Estimates for ideal, clean interfaces

Task: estimate the surrogate r2SCAN+rVV10 result for tetragonal YSi2(001)/MoSi2(110).
Answer: work of separation per unit area 2.5 J m⁻²

Task: estimate the surrogate r2SCAN+rVV10 result for LuIr2(100)/TaN(10-11) [P-6m2].
Answer: work of separation per unit area 4 J m⁻²

Task: estimate the surrogate r2SCAN+rVV10 result for Cu(111) deposited on tetragonal zirconia-type HfO2(001) (remark: this method failed a lab check: a work of adhesion's change between two substrates).
Answer: interface separation energy 0.8 J m⁻²

Q: What does surrogate r2SCAN+rVV10 give for Ta2C(01-11)/Ni3S2(10-11)?
A: The work of separation per unit area is 2.7 J m⁻².

Task: estimate the surrogate r2SCAN+rVV10 result for TiAl(001)/Na(111).
Answer: work of separation per unit area 1.1 J m⁻²

Q: What does surrogate r2SCAN+rVV10 give for Pd(110)/Ag(111)?
A: The work of separation per unit area is 2.7 J m⁻².

Q: What does surrogate r2SCAN+rVV10 give for NdMg2(100)/PtGeSe(100) (remark: this method failed a lab check: work of separation)?
A: The work of separation per unit area is 2.6 J m⁻².

Q: What does surrogate r2SCAN+rVV10 give for YSi(001)/Nb2GaC(0001)?
A: The work of separation per unit area is 3.2 J m⁻².

Q: What does surrogate r2SCAN+rVV10 give for Pm-3m SrHg(111) on Fd-3m MgCu2(110)?
A: The work of separation per unit area is 1.9 J m⁻².

Q: What does surrogate r2SCAN+rVV10 give for Au(110)/ThRh3(100)?
A: The work of separation per unit area is 2.9 J m⁻².

Q: What does surrogate r2SCAN+rVV10 give for R-3m PdCoO2(0001) on P63/mmc MnAs(10-11)?
A: The work of separation per unit area is 3.6 J m⁻².

Task: estimate the surrogate r2SCAN+rVV10 result for P6/mmm AlB2(0001) on Fm-3m HgPo(100).
Answer: work of separation per unit area 1.4 J m⁻²

Q: What does surrogate r2SCAN+rVV10 give for RbLaO2(0001)/CuInTe2(001)?
A: The work of separation per unit area is 0.4 J m⁻².

Q: What does surrogate r2SCAN+rVV10 give for CoSi(111)/TiS2(0001) (remark: this method failed a lab check: work of separation)?
A: The work of separation per unit area is 2.2 J m⁻².

Q: What does surrogate r2SCAN+rVV10 give for Al(111)/V3Ge(100)?
A: The work of separation per unit area is 3.3 J m⁻².

Q: What does surrogate r2SCAN+rVV10 give for Nb4N5(001)/Ta(100)?
A: The work of separation per unit area is 3.6 J m⁻².